Surrogate-model predictions

With ML-predicted r2SCAN+rVV10, we obtain for P21/m Ir4Si5(001) on Pnma Ru2Si(100) an ideal work of separation of 4.85 J/m2.

With ML-predicted r2SCAN+rVV10, we obtain for the bcc K(110)/hexagonal Dy(0001) interface an ideal work of separation of 0.67 J/m2.